Calculated results with some random noise added

A sulfur–indium defect pair (S_O–In_Hf) in baddeleyite-type HfO2 was studied in approximate DFT-HSE06 (remark: In_Hf–S_O(+5) can rearrange into a lower defect; In_Hf–S_O(+5) may not be converged; a level of In_Hf–S_O may be missing), where its transition level (5+/3+) above Ev equals 1.09 eV.
Within approximate DFT-HSE06, a vacancy–tin defect pair (V_Ga–Sn_Ga) in wurtzite GaN (P63mc, hexagonal) is found to have a double acceptor level (-/2-) above Ev of 1.68 eV.